Estimates, from a fitted model

For each compound: ML-estimated index of refraction; ML-estimated band gap energy [eV]; ML-estimated shear modulus [gigapascals]; ML-estimated θ_D [K]
Na<sub>5</sub>Y<sub>5</sub>Nb<sub>3</sub>AlO<sub>19</sub>: 1.90 4.27 54 480
In2SnGe3O11: 1.87 4.08 57 440
Cs2Cu2W3O12: 1.98 2.48 26.3 240
La<sub>3</sub>V<sub>2</sub>Sb<sub>3</sub>O<sub>14</sub>: 2.08 2.20 43.9 360
Ti<sub>3</sub>Si<sub>3</sub>Te<sub>12</sub>OsSe<sub>2</sub>: 3.68 0.35 18.9 180
K2NaYbF6: 1.36 5.20 24.6 330
ZrSnO<sub>4</sub>: 2.09 4.79 90 550
NaAl<sub>2</sub>(OH)<sub>6</sub>Cl: 1.52 6.69 21.6 460
F<sub>2</sub> [#194]: 1.41 6.33 3.49 160
CuNBr [#62]: 2.09 3.06 9.4 160
Pb<sub>0.43</sub>Cd<sub>0.57</sub>F<sub>2</sub>: 1.65 5.97 26.9 260
(NH4)2TiCl6: 1.76 3.12 7.3 250
Ga<sub>2</sub>Cu<sub>2</sub>SbHO<sub>8</sub>: 1.96 2.70 57 460
Mg<sub>2</sub>SiH<sub>2</sub>O<sub>5</sub>: 1.57 7.20 44.0 600
C<sub>6</sub>IBrF<sub>4</sub>: 1.80 3.20 5.1 170
CsDy3Fe6Cl4O16: 2.02 1.90 30.7 320